ML-r2SCAN predicts that Sr5Ge3 on AlN(0001) has an interface energy of 1.62 J/m².
ML-r2SCAN predicts that SiO2/HfO2 (amorphous, oxide dipole layer with Mg/P = 75/25) (remark: a learned potential made the glass; this method failed a lab check; the HfO2 is largely crystalline) has a threshold shift of -0.314 V.
ML-r2SCAN gives monoclinic LaRhGe (space group P2_1/c) a predicted band gap of 0.00 eV.
ML-r2SCAN predicts that Y0.76B0.13Ta0.11 glass (remark: a learned potential made the glass) has a density of 5.33 g/cm³.
ML-r2SCAN+rVV10 gives trigonal TbCa2As2(0001) (space group P-3m1) a surface energy of 0.48 J/m2.
ML-r2SCAN predicts that a Rh3Mo electrode on a-ZrO2 (remark: a learned potential made the glass; this method failed a lab check) has an effective work function of 4.53 eV.
ML-r2SCAN gives a crystalline Ti3MoC4 electrode on a-HfO2, interfacial oxygen 7 nm⁻² (remark: a learned potential made the glass; this method failed a lab check) an effective work function of 4.00 eV.
ML-r2SCAN gives the InAs(100)–Nb3Ga2 interface an interface energy of 0.61 J/m².